Machine-learning estimates, not calculations

* film of NbP(103) (I4_1md) on TiGe2(111) (Fddd): ML-r²SCAN+rVV10 interface separation energy 1.82 J/m2
* film of ZrCl2(0001) (R3m) on CaPtF6(01-12) (R-3): ML-r²SCAN+rVV10 interface separation energy 0.33 J/m2
* Pm-3m TmAu(110) on Imma BaPbO3(121): ML-r²SCAN+rVV10 (remark: this method failed a lab check: work of separation) interface separation energy 3.55 J/m2
* film of NaInSe2(10-14) (R-3m) on Sb2Se3(100) (Pnma): ML-r²SCAN+rVV10 interface separation energy 0.28 J/m2
* film of HfC(100) (Fm-3m) on Ta3I7(001) (Cmce): ML-r²SCAN+rVV10 (remark: this method failed a lab check: work of separation) interface separation energy 0.4 J/m2
* film of ThTe(111) (Pm-3m) on Ti(10-11) (P6_3/mmc): ML-r²SCAN+rVV10 interface separation energy 2.56 J/m2
* Al(001) on NaCl(001) (rock salt structure): ML-r²SCAN+rVV10 (remark: this method failed a lab check: a work of adhesion's change between two substrates) work of interfacial separation per unit area 0.27 J/m2
* P6/mmm LaGa2(0001) on P42/ncm AuI(001): ML-r²SCAN+rVV10 (remark: this method failed a lab check: work of separation) interface separation energy 2.33 J/m2
* film of TiB(001) (Pnma) on CaCN2(11-20) (R-3m): ML-r²SCAN+rVV10 (remark: this method failed a lab check: work of separation) interface separation energy 1.28 J/m2
* film of Pa(101) (I4/mmm) on AlNbO4(110) (C2/m): ML-r²SCAN+rVV10 (remark: this method failed a lab check: work of separation) interface separation energy 2.68 J/m2
* film of Mo5Si3(101) (I4/mcm) on Zr3O(10-11) (R-3c): ML-r²SCAN+rVV10 interface separation energy 3.74 J/m2
* film of ZrSi2(010) (Cmcm) on ZrO2(100) (Pca2_1): ML-r²SCAN+rVV10 (remark: this method failed a lab check: work of separation) interface separation energy 2.47 J/m2
* film of Ho2O2Se(01-11) (P-3m1) on TiO2(100) (P4_2/mnm): ML-r²SCAN+rVV10 interface separation energy 0.84 J/m2
* Fm-3m Fe3Si(111) on I4/mmm In(101): ML-r²SCAN+rVV10 interface separation energy 2.37 J/m2
* film of HfO2(110) (Fm-3m) on Li2S(110) (Fm-3m): ML-r²SCAN+rVV10 interface separation energy 0.98 J/m2
* film of Pb(110) (Fm-3m) on Ag2GeS3(100) (Cmc2_1): ML-r²SCAN+rVV10 (remark: this method failed a lab check: work of separation) interface separation energy 0.51 J/m2
* film of Rh2P(111) (Fm-3m) on WN(10-10) (P-6m2): ML-r²SCAN+rVV10 interface separation energy 1.95 J/m2
* film of HfB2(10-11) (P6/mmm) on Bi2O2Te(103) (I4/mmm): ML-r²SCAN+rVV10 (remark: this method failed a lab check: work of separation) interface separation energy 1.97 J/m2
* film of Na3As(0001) (P6_3/mmc) on SrS(100) (Fm-3m): ML-r²SCAN+rVV10 interface separation energy 0.5 J/m2
* film of V3S(110) (I-42m) on LuPd(100) (Pm-3m): ML-r²SCAN+rVV10 interface separation energy 2.75 J/m2
* film of Nb4O5(100) (P4_2/nmc) on NbIr(101) (P4/mmm): ML-r²SCAN+rVV10 interface separation energy 4.12 J/m2
* film of RuB2(110) (Pmmn) on Nb(110) (Im-3m): ML-r²SCAN+rVV10 interface separation energy 4.99 J/m2
* film of TiRu(111) (Pm-3m) on Al5C3N(0001) (P6_3/mmc): ML-r²SCAN+rVV10 (remark: this method failed a lab check: work of separation) interface separation energy 2.39 J/m2
* Pm-3m ZrIr3(111) on Pm-3m TiRu(111): ML-r²SCAN+rVV10 interface separation energy 4.41 J/m2
* film of ScRh3(111) (Pm-3m) on InSb(111)A (F-43m): ML-r²SCAN+rVV10 (remark: this method failed a lab check: work of separation) interface separation energy 2.38 J/m2
* CuAu(101) on MoO3(100) (molybdite structure): ML-r²SCAN+rVV10 (remark: this method failed a lab check: a work of adhesion's change between two substrates) work of interfacial separation per unit area 0.71 J/m2
* film of Ho(0001) (P6_3/mmc) on Sc2O2S(0001) (P6_3/mmc): ML-r²SCAN+rVV10 (remark: this method failed a lab check: work of separation) interface separation energy 2.14 J/m2
* film of Zr5Si3(10-10) (P6_3/mcm) on TaSi2(10-10) (P6_422): ML-r²SCAN+rVV10 interface separation energy 4.12 J/m2
* film of Mo3Si(100) (Pm-3n) on HfSiS(001) (P4/nmm): ML-r²SCAN+rVV10 interface separation energy 1.87 J/m2
* film of Mo3Si(110) (Pm-3n) on MnF2(100) (P4_2/mnm): ML-r²SCAN+rVV10 (remark: this method failed a lab check: work of separation) interface separation energy 1.57 J/m2
* P63/mmc CuAlO2(10-10) on P4/nmm WO3(001): ML-r²SCAN+rVV10 interface separation energy 0.46 J/m2
* film of ZrGe2(001) (Cmcm) on FeAs2(010) (Pnnm): ML-r²SCAN+rVV10 (remark: this method failed a lab check: work of separation) interface separation energy 1.63 J/m2